Throughout this document, values are a machine-learned model's estimates of what the named functional would produce, not calculations or measurements. Some random noise has been added.

Our ML-predicted r2SCAN+rVV10 estimate of the film-substrate work of separation (including relaxation, with the impurity remaining on the surface where it is more stable) for an interface holding 1.3e15 F atoms per square centimetre between Ni(001) and MgGa2O4(001) (spinel structure) (remark: this method failed a lab check: a work of adhesion's change between two substrates) is 0.55 J/m2.
For a film of Pd(001) on TaN-ended TaN(10-11) (tungsten carbide structure) with 3.3e14 atoms/cm² of O at the interface (remark: this method has passed no lab check, and failed one on pairs that react), the ML-predicted r2SCAN+rVV10 relaxed film-substrate work of separation is 2.05 J/m².
Entry for the Ni interstitial bound to a vacancy decorated with three P on adjacent substitutional sites in Ge (Fd-3m): ML-predicted HSE06 capture energy (drop in energy on adding one neutral interstitial to the neutral cluster) = about 3.61 eV.
The ML-predicted HSE06 value of the pairwise binding energy for the Mn_Ge substitutional defect next to interstitial Zr in rutile GeO2 (remark: all defects neutral) is about 4.2 eV.
With ML-predicted r2SCAN+rVV10, the relaxed film-substrate work of separation for the Ag(001)/In2O3(0001) (corundum structure) interface with 9.6 atoms of Si per square nanometre (remark: this method failed a lab check: a work of adhesion's change between two substrates) is 1.3 J/m2.
